Surrogate-model predictions

With ML-estimated r2SCAN+rVV10, we obtain for cubic CaTe(100) on trigonal GeO2(10-11) an ideal work of separation (W_sep) of 0.83 J m-2.

Calculations on orthorhombic RuB2(110) on rutile IrO2(100) with ML-estimated r2SCAN+rVV10 yield an ideal work of separation (W_sep) of 3.51 J m-2.

With ML-estimated r2SCAN+rVV10, we obtain for cubic PbS(110) on PbFCl-type BaHCl(001) an ideal work of separation (W_sep) of 0.28 J m-2.

Calculations on orthorhombic BaB2Se6(001) on cubic NaCl(100) with ML-estimated r2SCAN+rVV10 yield an ideal work of separation (W_sep) of 0.19 J m-2.

With ML-estimated r2SCAN+rVV10, we obtain for BaO-terminated BaSnO3(001) with a Be(0001) overlayer (remark: this method failed a lab check: a work of adhesion's change between two substrates) a separation work of 0.78 J m-2.

With ML-estimated r2SCAN+rVV10, we obtain for Fdd2 Y3Ge5(010) on Pm-3m ScPd3(100) an ideal work of separation (W_sep) of 2.88 J m-2.

With ML-estimated r2SCAN+rVV10, we obtain for tetragonal TiAl(101) on orthorhombic BaAu2P4(111) (remark: this method failed a lab check: work of separation) an ideal work of separation (W_sep) of 2.2 J m-2.

Calculations on β-silicon nitride-structured Si3N4(10−10) with a Mg(0001) overlayer with ML-estimated r2SCAN+rVV10 (remark: this method failed its lab check) yield a separation work of 1.14 J m-2.

With ML-estimated r2SCAN+rVV10, we obtain for P63/mcm Zr5Al3C(10-10) on I-4 Cu2ZnGeTe4(001) (remark: this method failed a lab check: work of separation) an ideal work of separation (W_sep) of 2.3 J m-2.

With ML-estimated r2SCAN+rVV10, we obtain for Heusler Co2MnSn(100) on CsCl-type ThTe(110) an ideal work of separation (W_sep) of 3.07 J m-2.

Calculations on tetragonal NbP(001) on orthorhombic NbB(010) with ML-estimated r2SCAN+rVV10 yield an ideal work of separation (W_sep) of 4.08 J m-2.

With ML-estimated r2SCAN+rVV10, we obtain for MoB(112) with a Ti(0001) overlayer (remark: this method has passed no lab check, and failed one on pairs that react) a separation work of 5.15 J m-2.